Estimates only: a machine-learned model predicted what each named method would give, and no value below is a calculation or measurement. Some random noise has been added.

Within ML-estimated r2SCAN, the interface segregation energy (referenced to the dopant inside the semiconductor, negative if the best interface site attracts it) for an extra B atom between lattice sites at the boundary between Si(001) and a film of amorphous Sc0.9Al0.1O1.5 (remark: an idealized interface; a learned potential made the glass) comes to -1.25 eV.
For a cluster of two Ga substituted next to a vacancy in germanium, the total association energy (energy released when the vacancy and all dopants come together, all species neutral) expected from ML-estimated HSE06 is 1.06 eV.
The ML-estimated r2SCAN+rVV10 value of the work of separation (relaxed separated slabs minus the joined interface, per unit area, with the impurity on its preferred side) for the Pt(111)-on-fluorite-type CaF2(111) interface carrying F at a dose of 1.3e15 cm^-2 (remark: this method failed a lab check: a work of adhesion's change between two substrates) is 0.6 J/m².
Our ML-estimated HSE06 estimate of the binding energy (separated minus paired, all defects neutral) for a defect pair in SiGe, ordered as zinc blende (the real alloy is random) with one O atom in an interstitial position next to Co occupying one Si site is 0.6 eV.
The ML-estimated HSE06 number for the neutral-pair binding energy of substitutional vanadium adjacent to Sn occupying one C site in diamond is 1.41 eV.
The ML-estimated r2SCAN result for the segregation energy per atom (most stable interface position minus a position inside the semiconductor) of substitutional Ga on the Ge site at the interface of Y3Si5 on Ge(111) (remark: an idealized interface) is 0.0 eV.
As for the Au interstitial at the interface of Si(111) with an overlayer of Cr (remark: an idealized interface), the segregation energy (energy change on moving the dopant from inside the semiconductor to its most stable interface site) with ML-estimated r2SCAN comes out at -2.39 eV.
Here the relaxed interfacial work of separation for the interface between Ag(001) and Fe2P-type Pd2Si(11-21) containing 9.4e14 atoms/cm² of O (remark: this method has passed no lab check, and failed one on pairs that react) is given by ML-estimated r2SCAN+rVV10 as 1.87 J/m2.
For Nb at a site normally held by Ge directly beside the Nb_Ge substitutional defect in SiGe, ordered as zinc blende (the real alloy is random), we find the ML-estimated HSE06 binding energy (cost of moving the two defects far apart, all species neutral) to be about 1.0 eV.
This section concerns Bi(0001) deposited over 9.9 atoms/nm² of H on tungsten carbide-type TaN(10-10) (remark: this method has passed no lab check, and failed one on pairs that react), whose separation energy per unit area (after relaxation, impurity kept on the side that minimizes the energy) in ML-estimated r2SCAN+rVV10 is 0.4 J/m2.
ML-estimated r2SCAN predicts the minimum segregation energy (interface minus semiconductor interior, at the most favourable site) for the MgIn/Si(001) heterointerface hosting Ge on the Si sublattice (remark: an idealized interface) to be -0.16 eV.
